tetragonal TiAl(110)/C15 HfMo₂(111) by ML-r2SCAN+rVV10 (remark: this method failed a lab check) -> work of separation W_sep 4.70 J/m2